{"formula": "tetragonal Sr2PtAu3Ge4", "sg": "P-4m2, no. 115", "xc": "ML-r2SCAN+rVV10", "imaginary part of the interband dielectric function at 5 eV": 6.8}
{"formula": "orthorhombic Nb12SiSb3", "sg": "Pmmm, no. 47", "xc": "ML-DFT (r2SCAN)", "imaginary part of the interband dielectric function at 5 eV": 10}
{"formula": "tetragonal ZrRuPdGe2", "sg": "I-4m2, no. 119", "xc": "ML-DFT (r2SCAN)", "imaginary part of the interband dielectric function at 5 eV": 9}
{"formula": "monoclinic ZrCu3Ni", "sg": "P21/m, no. 11", "xc": "ML-DFT (r2SCAN)", "imaginary part of the interband dielectric function at 5 eV": 8.4}
{"formula": "Mn3IrSi", "sg": "P213", "xc": "ML-DFT (r2SCAN)", "imaginary part of the interband dielectric function at 5 eV": 9}
{"formula": "GaSn5GeBiPd3", "sg": "P4/mmm", "xc": "ML-DFT (r2SCAN)", "imaginary part of the interband dielectric function at 5 eV": 5.3}
{"formula": "CaMg2Zn", "sg": "Aea2", "xc": "ML-DFT (r2SCAN)", "imaginary part of the interband dielectric function at 5 eV": 2.3}
{"formula": "rhombohedral Zr2AsN", "sg": "R3m, no. 160", "xc": "ML-DFT (r2SCAN)", "imaginary part of the interband dielectric function at 5 eV": 8.4}
{"formula": "orthorhombic Tm4In3GePt4", "sg": "Pnnm, no. 58", "xc": "ML-DFT (r2SCAN)", "imaginary part of the interband dielectric function at 5 eV": 8.3}
{"formula": "orthorhombic La3PdNa2", "sg": "Cmmm, no. 65", "xc": "ML-DFT (r2SCAN)", "imaginary part of the interband dielectric function at 5 eV": 4.2}
{"formula": "hexagonal Y3Ti8Zn4Au", "sg": "P-6m2, no. 187", "xc": "ML-DFT (r2SCAN)", "imaginary part of the interband dielectric function at 5 eV": 6.0}
{"formula": "SrAuTe", "sg": "P63/mmc", "xc": "ML-r2SCAN+rVV10", "imaginary part of the interband dielectric function at 5 eV": 7.0}
{"formula": "monoclinic Tm9Sc2Zn4Cu16Ni18", "sg": "Pm, no. 6", "xc": "ML-DFT (r2SCAN)", "imaginary part of the interband dielectric function at 5 eV": 6.4}
{"formula": "cubic Y4MgSn12", "sg": "Im-3m, no. 229", "xc": "ML-DFT (r2SCAN)", "imaginary part of the interband dielectric function at 5 eV": 5.8}
{"formula": "tetragonal LaYCr2Bi4", "sg": "P4mm, no. 99", "xc": "ML-r2SCAN+rVV10", "imaginary part of the interband dielectric function at 5 eV": 9}
{"formula": "cubic HfTe2Pd", "sg": "Pm-3m, no. 221", "xc": "ML-r2SCAN+rVV10", "imaginary part of the interband dielectric function at 5 eV": 9}
{"formula": "monoclinic Y4CaPd4", "sg": "C2/m, no. 12", "xc": "ML-DFT (r2SCAN)", "imaginary part of the interband dielectric function at 5 eV": 6.3}
{"formula": "hexagonal Ba6Ca4AlZn3", "sg": "P63/mmc, no. 194", "xc": "ML-DFT (r2SCAN)", "imaginary part of the interband dielectric function at 5 eV": 2.8}
{"formula": "monoclinic Y2Pt6Si", "sg": "C2/m, no. 12", "xc": "ML-DFT (r2SCAN)", "imaginary part of the interband dielectric function at 5 eV": 7.5}
{"formula": "hexagonal CaNb6Sn6", "sg": "P6/mmm, no. 191", "xc": "ML-DFT (r2SCAN)", "imaginary part of the interband dielectric function at 5 eV": 13}
{"formula": "tetragonal Er3Nb4W", "sg": "P4/mmm, no. 123", "xc": "ML-DFT (r2SCAN)", "imaginary part of the interband dielectric function at 5 eV": 10}
{"formula": "tetragonal Ca6La4Mg4Sn11", "sg": "P4mm, no. 99", "xc": "ML-DFT (r2SCAN)", "imaginary part of the interband dielectric function at 5 eV": 6.5}
{"formula": "CaCu4Ga8", "sg": "R-3m", "xc": "ML-DFT (r2SCAN)", "imaginary part of the interband dielectric function at 5 eV": 5.4}
{"formula": "Y2AuSn3", "sg": "Fmmm", "xc": "ML-DFT (r2SCAN)", "imaginary part of the interband dielectric function at 5 eV": 7.1}
{"formula": "monoclinic Hf4S3Pd", "sg": "Pm, no. 6", "xc": "ML-DFT (r2SCAN)", "imaginary part of the interband dielectric function at 5 eV": 7.5}
{"formula": "Hf3TiAs4", "sg": "P3m1", "xc": "ML-DFT (r2SCAN)", "imaginary part of the interband dielectric function at 5 eV": 10}
{"formula": "trigonal Sc9As4P2SeS2", "sg": "P-3m1, no. 164", "xc": "ML-DFT (r2SCAN)", "imaginary part of the interband dielectric function at 5 eV": 8.3}
{"formula": "cubic lutetium monoselenide", "sg": "Fm-3m, no. 225", "xc": "ML-DFT (r2SCAN)", "imaginary part of the interband dielectric function at 5 eV": 4.6}
{"formula": "trigonal NiF2Bi6", "sg": "P-31m, no. 162", "xc": "ML-r2SCAN+rVV10", "imaginary part of the interband dielectric function at 5 eV": 4.7}
{"formula": "orthorhombic VAu4Sb3", "sg": "Cmmm, no. 65", "xc": "ML-r2SCAN+rVV10", "imaginary part of the interband dielectric function at 5 eV": 5.9}
{"formula": "orthorhombic IrZnIn", "sg": "Imma, no. 74", "xc": "ML-DFT (r2SCAN)", "imaginary part of the interband dielectric function at 5 eV": 10}
{"formula": "monoclinic Ge2Ir3Al6", "sg": "C2/m, no. 12", "xc": "ML-DFT (r2SCAN)", "imaginary part of the interband dielectric function at 5 eV": 12}